Estimated by a model fitted to DFT

When S(C)–K(i) in 4H-SiC (#186) is calculated with ML-predicted HSE, the binding energy (positive if they attract) (Fermi level at the valence band's top) is -0.93 eV.
We ran ML-predicted HSE on S(O)–F(i) in zircon-type ZrSiO4 and found that its binding energy (positive if they attract) (Fermi level at the valence band's top) is 1.63 eV.
When Sb on Hf's site next to Se on O's site in HfZrO4 (Pc) (an ordered alloy) is calculated with ML-HSE, the binding energy (positive if they attract) (Sb_Hf(+1) + Se_O(+4) → Sb_Hf–Se_O(+5)) is -0.42 eV.
We ran ML-HSE on Si(Mo)–C(i) in molybdenite (MoS2) (#194) and found that its binding energy (positive if they attract) (Fermi level at the valence band's top) is 2.18 eV.
We ran ML-predicted HSE on K(i)–Li(i) in quartz (SiO2) (#154) and found that its binding energy (positive if they attract) (K_i(+1) + Li_i(+1) → K_i–Li_i(+2)) is -1.02 eV.
When Pt(Si)–Cu(i) in diamond cubic Si (#227) is calculated with ML-predicted HSE, the binding energy (positive if they attract) (Pt_Si(-1) + Cu_i(+1) → Pt_Si–Cu_i(0)) is 0.85 eV.
When As on Hf's site next to Mg on Hf's site in monoclinic HfO2 (P21/c) is calculated with ML-predicted HSE, the binding energy (positive if they attract) (Fermi level at the conduction band's bottom) is -0.9 eV.
When F(As)–Si(As) in ZB GaAs is calculated with ML-predicted HSE, the binding energy (positive if they attract) (F_As(0) + Si_As(-1) → F_As–Si_As(-1)) is 0.24 eV.
We ran surrogate HSE on Si on Ca's site next to interstitial Co in CaF2 (Fm-3m) and found that its binding energy (positive if they attract) (Si_Ca(+2) + Co_i(+3) → Si_Ca–Co_i(+5)) is -0.76 eV.
We ran estimated HSE on Be on In's site next to Hf on In's site in bixbyite In2O3 (Ia-3) and found that its binding energy (positive if they attract) (Fermi level at the conduction band's bottom) is 0.52 eV.
When Cd(Ga)–S(O) in beta-Ga2O3 (#12) is calculated with surrogate HSE, the binding energy (positive if they attract) (Cd_Ga(-1) + S_O(0) → Cd_Ga–S_O(-1)) is 0.09 eV.
When Ge(Zr)–Na(Zr) in monoclinic ZrO2 (#14) is calculated with ML-estimated HSE, the binding energy (positive if they attract) (between neutral defects) is 1.47 eV.
We ran surrogate HSE on interstitial H next to interstitial K in alpha-Al2O3 (R-3c) and found that its binding energy (positive if they attract) (Fermi level at mid-gap) is -0.1 eV.
When an oxygen-on-sulfur substitution paired with the vanadium interstitial in 2H-WS2 (#194) is calculated with surrogate HSE, the binding energy (positive if they attract) (O_S(0) + vanadium_i(0) → O_S–vanadium_i(0)) is 0.19 eV.
When a vacancy of O next to interstitial Li in wurtzite ZnO (P63mc) is calculated with ML-estimated HSE, the binding energy (positive if they attract) (Fermi level at the conduction band's bottom) is 0.1 eV.
When Na(Al)–Sc(Al) in wurtzite AlN is calculated with surrogate HSE, the binding energy (positive if they attract) (Na_Al(-2) + Sc_Al(0) → Na_Al–Sc_Al(-2)) is 0.02 eV.